A fitted model's guesses.

Ba20Co15Ge12Sb8 (I4) was studied in ML-DFT (r2SCAN), where its average speed of sound equals 2.16 km/s.